Predictions of a model fitted to DFT for possibly hypothetical materials (not calculations):

compound, symmetry, functional, remark, result
a-Ge₅₇As₈S₃₅, -, ML-r²SCAN+rVV10, a learned potential made the glass, mass density ρm 4.15 g/cm3
Na₂GeBiSe₄, "Pa-3, No. 205", ML-vdW-DF-cx, -, estimated electronic band gap 0.06 eV